A fitted model's guesses for real and hypothetical materials.

Q: What does ML-r²SCAN+rVV10 with HSE06 band edges give for a Ba2HfS4(001)/rhombohedral Al2O3(0001) stack?
A: The VBM of Ba2HfS4 relative to Al2O3 is 2.17 eV.

Task: estimate the ML-r²SCAN+rVV10 with HSE06 band edges result for a Sr2GeSe4(010)/As2Te3(201) stack.
Answer: VBM of Sr2GeSe4 relative to As2Te3 -0.28 eV

Q: What does ML-r²SCAN+rVV10 with HSE06 band edges give for a trigonal Si3N4(10-10)/Ag2O3(010) stack?
A: The VBM of Si3N4 relative to Ag2O3 is 0.50 eV.

Task: estimate the ML-r²SCAN+rVV10 with HSE06 band edges result for P4/nmm NdSF(001) on F-43m InSb(100) (remark: 4f levels left out).
Answer: VBM of NdSF relative to InSb -2.39 eV

Task: estimate the ML-r²SCAN+rVV10 with HSE06 band edges result for a RbBr(100)/Lu2O3(100) stack.
Answer: VBM of RbBr relative to Lu2O3 -0.51 eV

Task: estimate the ML-r²SCAN+rVV10 with HSE06 band edges result for a BiOBr(001)/CaSe(100) stack.
Answer: VBM of BiOBr relative to CaSe -2.66 eV

Q: What does ML-r²SCAN+rVV10 with HSE06 band edges give for a BaTe(100)/ε-GaSe(0001) stack?
A: The VBM of BaTe relative to GaSe is 0.86 eV.

Task: estimate the ML-r²SCAN+rVV10 with HSE06 band edges result for P63/mmc MoS2(0001) on I4/mmm Ba2ZrS4(001).
Answer: VBM of MoS2 relative to Ba2ZrS4 -0.31 eV

Q: What does ML-r²SCAN+rVV10 with HSE06 band edges give for a BaZnO2(0001)/AlF3(01-12) stack?
A: The VBM of BaZnO2 relative to AlF3 is 4.81 eV.

Q: What does ML-r²SCAN+rVV10 with HSE06 band edges give for a cubic C(111)/Sr2ZnN2(001) stack?
A: The VBM of C relative to Sr2ZnN2 is -1.60 eV.

Task: estimate the ML-r²SCAN+rVV10 with HSE06 band edges result for a BaB2O4(11-20)/hexagonal MoS2(0001) stack.
Answer: VBM of BaB2O4 relative to MoS2 -1.18 eV

Task: estimate the ML-r²SCAN+rVV10 with HSE06 band edges result for a cubic C(111)/NiPS3(001) stack.
Answer: VBM of C relative to NiPS3 -0.12 eV

Q: What does ML-r²SCAN+rVV10 with HSE06 band edges give for a BaSnO3(100)/CuInSe2(110) stack?
A: The VBM of BaSnO3 relative to CuInSe2 is -2.12 eV.

Task: estimate the ML-r²SCAN+rVV10 with HSE06 band edges result for a trigonal La2O3(01-11)/Te(10-10) stack.
Answer: VBM of La2O3 relative to Te -1.96 eV

Q: What does ML-r²SCAN+rVV10 with HSE06 band edges give for a BaCu2O2(112)/Mg2Ge(111) stack?
A: The VBM of BaCu2O2 relative to Mg2Ge is -1.97 eV.

Task: estimate the ML-r²SCAN+rVV10 with HSE06 band edges result for a Ca4P2O(001)/Cs2TeCl6(110) stack.
Answer: VBM of Ca4P2O relative to Cs2TeCl6 2.33 eV

Task: estimate the ML-r²SCAN+rVV10 with HSE06 band edges result for a SrTa2O6(001)/CuInTe2(110) stack.
Answer: VBM of SrTa2O6 relative to CuInTe2 -3.58 eV

Q: What does ML-r²SCAN+rVV10 with HSE06 band edges give for a BeO(10-10)/SrCaSn(100) stack?
A: The VBM of BeO relative to SrCaSn is -6.01 eV.

Task: estimate the ML-r²SCAN+rVV10 with HSE06 band edges result for a MgSiAs2(101)/YNiSb(110) stack, coincidence cell 2.
Answer: VBM of MgSiAs2 relative to YNiSb -0.82 eV

Q: What does ML-r²SCAN+rVV10 with HSE06 band edges give for a ZnRh2O4(110)/LaFeO3(110) stack?
A: The VBM of ZnRh2O4 relative to LaFeO3 is 0.56 eV.

Task: estimate the ML-r²SCAN+rVV10 with HSE06 band edges result for Fm-3m NaCl(100) on F-43m NbFeSb(110).
Answer: VBM of NaCl relative to NbFeSb -4.57 eV

Task: estimate the ML-r²SCAN+rVV10 with HSE06 band edges result for a Bi2Te2Se(0001)/ZnI2(0001) [P-3m1] stack.
Answer: VBM of Bi2Te2Se relative to ZnI2 1.20 eV

Task: estimate the ML-r²SCAN+rVV10 with HSE06 band edges result for a SrS(100)/AgI(111)B stack.
Answer: VBM of SrS relative to AgI -0.17 eV

Q: What does ML-r²SCAN+rVV10 with HSE06 band edges give for an orthorhombic SrZrO3(010)/BaZnO2(10-10) stack?
A: The VBM of SrZrO3 relative to BaZnO2 is -0.58 eV.

Task: estimate the ML-r²SCAN+rVV10 with HSE06 band edges result for Fm-3m CsF(100) on P-3m1 Hf2N2S(0001).
Answer: VBM of CsF relative to Hf2N2S -3.78 eV

Task: estimate the ML-r²SCAN+rVV10 with HSE06 band edges result for a Sr2SnS4(100)/ZnAs2(100) stack.
Answer: VBM of Sr2SnS4 relative to ZnAs2 -2.17 eV

Task: estimate the ML-r²SCAN+rVV10 with HSE06 band edges result for a BaSb2O6(10-11)/trigonal La2O3(01-11) stack.
Answer: VBM of BaSb2O6 relative to La2O3 -1.42 eV

Task: estimate the ML-r²SCAN+rVV10 with HSE06 band edges result for a cubic ZnS(110)/MgMoN2(10-12) stack.
Answer: VBM of ZnS relative to MgMoN2 -1.81 eV

Task: estimate the ML-r²SCAN+rVV10 with HSE06 band edges result for a Rb2O(110)/GaAs(100) stack.
Answer: VBM of Rb2O relative to GaAs -0.86 eV

Task: estimate the ML-r²SCAN+rVV10 with HSE06 band edges result for a CaNb2O6(100)/La2Zr2O7(110) stack.
Answer: VBM of CaNb2O6 relative to La2Zr2O7 0.03 eV

Task: estimate the ML-r²SCAN+rVV10 with HSE06 band edges result for a cubic CsPbBr3(110)/Sr4As2O(001) stack.
Answer: VBM of CsPbBr3 relative to Sr4As2O -0.38 eV

Q: What does ML-r²SCAN+rVV10 with HSE06 band edges give for Pnma GdScO3(001) on F-43m AlP(110) (remark: 4f levels left out)?
A: The VBM of GdScO3 relative to AlP is -2.01 eV.